Estimated by a model fitted to DFT

{"compound": "β-SiC", "system": "substitutional B on the C sublattice paired with interstitial F", "method": "surrogate HSE06", "binding energy (positive if they attract) (B_C(0) + F_i(+1) → B_C–F_i(+1)) [eV]": 2.08}
{"compound": "alpha-Al2O3", "system": "complex of an extra Cr atom between lattice sites and N on the O sublattice at nearest-neighbour separation", "method": "surrogate HSE06", "remark": "shallow levels aren't counted", "(+2/+1) level measured from the valence band maximum [eV]": 2.41}